formula, space group, theory, result
Ge1 Hg1 Te1(012) surface, P2_1/m, ML-r²SCAN+rVV10, E_vac − E_F 4.42 eV
Au1 Bi1 S2, R-3m, ML-HSE06+D3, predicted E_gap 1.53 eV
Ga2 La2 Pt1(40-1) surface, C2/m, ML-r²SCAN, surface energy 0.93 J/m²
Ga4 Ni1 Rh3, Fmmm, ML-GGA-PBEsol, E_form -0.60 eV per atom